# Learned estimates of DFT results for materials that may not exist

crystal	symmetry	system	method	remark	E_form (mid-gap Fermi level, growth conditions favoring the defect) [eV]
Sn3Ti2O10	Cmm2	Al atom occupying a Ti lattice site (AlTi)	an ML model of the study of a defect (r²SCAN, against HSE06's band edges)	further charges may be stable	0.40